Machine-learning estimates, not calculations

{"formula": "Al3Sc(111)/Bi2O3(010)", "xc": "surrogate r2SCAN+rVV10", "remark": "this method failed a lab check: a work of adhesion's change between two substrates", "interface separation energy [J/m2]": 1.2}
{"formula": "TiSi2(001) [Fddd]/tetragonal AgLaOS(102) junction", "xc": "surrogate r2SCAN+rVV10", "remark": "this method failed a lab check: work of separation", "work of separation per unit area [J/m2]": 1.43}
{"formula": "trigonal La2O3(0001)/tetragonal PbTiO3(100) junction", "xc": "surrogate r2SCAN+rVV10", "work of separation per unit area [J/m2]": 1.57}
{"formula": "Immm V3B4(110) on Pm-3m TiRe(111)", "xc": "surrogate r2SCAN+rVV10", "work of separation per unit area [J/m2]": 5}
{"formula": "R-3 MgPSe3(0001) on Pbcm PbO(100)", "xc": "surrogate r2SCAN+rVV10", "work of separation per unit area [J/m2]": 0.22}
{"formula": "P63/mmc AlTi4N3(0001) on P4/mmm PdHg(110)", "xc": "surrogate r2SCAN+rVV10", "work of separation per unit area [J/m2]": 3.6}
{"formula": "monoclinic Ir4Si5(001)/tetragonal NbTe4(111) junction", "xc": "surrogate r2SCAN+rVV10", "work of separation per unit area [J/m2]": 1.42}
{"formula": "tetragonal BaTiO3(110)/cubic PbTe(110) junction", "xc": "surrogate r2SCAN+rVV10", "work of separation per unit area [J/m2]": 0.51}
{"formula": "tetragonal La2O2Te(101)/tetragonal PrOCl(001) junction", "xc": "surrogate r2SCAN+rVV10", "work of separation per unit area [J/m2]": 0.33}
{"formula": "tetragonal BaO2(001)/tetragonal Ba2SnO4(001) junction", "xc": "surrogate r2SCAN+rVV10", "work of separation per unit area [J/m2]": 0.46}
{"formula": "P4/mmm TiAl(101) on I4/mmm SnF4(001)", "xc": "surrogate r2SCAN+rVV10", "remark": "this method failed a lab check: work of separation", "work of separation per unit area [J/m2]": 2.27}
{"formula": "trigonal CaMg2Sb2(0001)/orthorhombic Bi2O2S(021) junction", "xc": "surrogate r2SCAN+rVV10", "work of separation per unit area [J/m2]": 0.93}